Machine-learning estimates, not calculations

According to ML-predicted r2SCAN+rVV10, orthorhombic AlInN2(110) [wurtzite (10-10)] deposited on trigonal CaSb2O6(10-11) has an ideal work of separation (W_sep) of 1.7 J m⁻².
At the ML-predicted r2SCAN+rVV10 level, P63/mmc V2GaC(0001) on I41/amd YVO4(110) (remark: this method failed a lab check: work of separation) shows an ideal work of separation (W_sep) of 2.3 J m⁻².
According to ML-predicted r2SCAN+rVV10, cubic YIr2(110) deposited on cubic ZrIr3(100) has an ideal work of separation (W_sep) of 4.6 J m⁻².
At the ML-predicted r2SCAN+rVV10 level, Pt(001) on SrO(110) (rock salt structure) (remark: this method failed a lab check: a work of adhesion's change between two substrates) shows a separation work of 1.7 J m⁻².
According to ML-predicted r2SCAN+rVV10, tetragonal Pd4S(100) deposited on bcc Nb(110) has an ideal work of separation (W_sep) of 4.5 J m⁻².
According to ML-predicted r2SCAN+rVV10, cubic Mo3Ge(100) deposited on trigonal MgBe2N2(0001) (remark: this method failed a lab check: work of separation) has an ideal work of separation (W_sep) of 1.4 J m⁻².
At the ML-predicted r2SCAN+rVV10 level, monoclinic Ta2Te3(20-1) deposited on rhombohedral CdCN2(01-12) (remark: this method failed a lab check: work of separation) shows an ideal work of separation (W_sep) of 0.4 J m⁻².
According to ML-predicted r2SCAN+rVV10, hexagonal AlB2(0001) deposited on fcc Th(100) has an ideal work of separation (W_sep) of 3.8 J m⁻².